Estimated by a model fitted to DFT

tetragonal SrTiO3, substitutional Ag on the Ti sublattice next to the Sr vacancy / ML-predicted HSE06 (remark: shallow levels aren't counted) / ε(-3/-5) above the valence band maximum: 1.58 eV
theta-Al2O3, As on O's site next to a vacancy of O / ML-predicted HSE06 (remark: shallow levels aren't counted) / transition level for +3/+2 relative to the VBM: 1.24 eV
diamond cubic Si (Fd-3m), complex of an extra, interstitial cobalt atom and a manganese interstitial / ML-predicted HSE06 (remark: shallow levels aren't counted) / energy of the +2/+1 transition above the valence band top: 0.56 eV
zinc-blende ZnSe, complex of a Li_Zn substitution and a Sr atom occupying a Zn site / surrogate HSE06 (remark: shallow levels aren't counted) / 0/-1 ionization level above the VBM: 0.11 eV
4H-SiC, H substituting for C paired with P on the Si site / ML-HSE06 (remark: shallow levels aren't counted) / location of ε(+2/+1) above the valence band edge: 0.04 eV
wurtzite AlN (P63mc), single Al atom replacing N and substitutional Si on the Al site side by side / surrogate HSE06 (remark: shallow levels aren't counted) / 0/-1 thermodynamic level (from VBM): 4.03 eV
orthorhombic Si2N2O, As on O's site next to Mg on Si's site / estimated HSE06 (remark: shallow levels aren't counted) / E(-2/-3) − E_VBM: 4.44 eV
zinc-blende GaAs, interstitial H paired with an extra, interstitial Ni atom / surrogate HSE06 (remark: shallow levels aren't counted) / transition level above valence band (+1/-1): 0.82 eV
c-In2O3, In_O-Ni_i pair / ML-predicted HSE06 (remark: shallow levels aren't counted) / transition level above valence band (+1/0): 2.48 eV
α-quartz SiO2, Ge on Si's site next to Zn on Si's site / ML-predicted HSE06 (remark: shallow levels aren't counted) / thermodynamic +1/0 level above the valence band: 0.51 eV
hafnon, HfSiO4, Ag_Hf-Be_i complex / ML-estimated HSE06 (remark: shallow levels aren't counted) / ε(0/-1) referenced to the valence band edge: 1.47 eV
diamond-cubic Ge, Cl on Ge's site next to Si on Ge's site / ML-HSE06 (remark: shallow levels aren't counted) / +3/+2 level relative to the VBM: 0.01 eV
β-Ga2O3 (C2/m), complex of an extra, interstitial Fe atom and interstitial Na / ML-predicted HSE06 (remark: shallow levels aren't counted) / ε(+2/+1) − E_V: 3.33 eV
monoclinic HfO2, Ag at a site normally held by Hf with Ta on the Hf sublattice as its nearest neighbour / estimated HSE06 (remark: shallow levels aren't counted) / transition level above valence band (-2/-3): 5.23 eV
rutile SnO2 (P42/mnm), Zr on the Sn sublattice and the Br-on-O substitution side by side / surrogate HSE06 (remark: shallow levels aren't counted) / transition level above valence band (+4/+3): 0.05 eV
HfZrO4 (Pc), Al on Zr's site next to Be on Hf's site, an ordered alloy / ML-HSE06 (remark: shallow levels aren't counted) / 0/-1 charge-state transition energy above the VBM: 1.3 eV
alpha-SnO (P4/nmm), nearest-neighbour pair of one Cr atom in an interstitial position and C substituting for O / estimated HSE06 (remark: shallow levels aren't counted) / thermodynamic charge transition level (+2/+1) from the valence band: 0.57 eV
diamond, Be_C-F_i pair / ML-estimated HSE06 (remark: shallow levels aren't counted) / -2/-3 charge-state transition energy above the VBM: 4.47 eV
zinc-blende GaP, Cl_P substitution next to a F atom at an interstitial site / estimated HSE06 (remark: shallow levels aren't counted) / ε(0/-1) − E_V: 1.93 eV
ZnTe (F-43m), F on Te's site next to Ta on Zn's site / surrogate HSE06 (remark: shallow levels aren't counted) / transition level above valence band (0/-1): 1.92 eV
Cu2O (Pn-3m), S_O-V_Cu pair / surrogate HSE06 (remark: shallow levels aren't counted) / ε(0/-1) referenced to the valence band edge: 1.14 eV
InGaZnO4 (P2/m), Ga vacancy beside an O atom occupying a Ga site, an ordered alloy / surrogate HSE06 (remark: shallow levels aren't counted) / E(+1/-1) − E_VBM: 1.22 eV
hexagonal La2O3 (P-3m1), Ga on La's site next to Zn on La's site / estimated HSE06 (remark: shallow levels aren't counted) / thermodynamic +1/0 level above the valence band: 0.88 eV
β-Si3N4, C occupying one N site as a nearest neighbour of the Zr_Si substitutional defect / ML-predicted HSE06 (remark: shallow levels aren't counted) / 0/-1 charge-state transition energy above the VBM: 1.87 eV
rhombohedral perovskite LaAlO3, gallium on the lanthanum site paired with a lanthanum interstitial / ML-HSE06 (remark: shallow levels aren't counted) / ε(+1/0) − E_V: 4.56 eV
cubic Y2O3, nearest-neighbour pair of the Mo_Y substitutional defect and Cl at a site normally held by O / surrogate HSE06 (remark: shallow levels aren't counted) / ε(0/-1) referenced to the valence band edge: 4.86 eV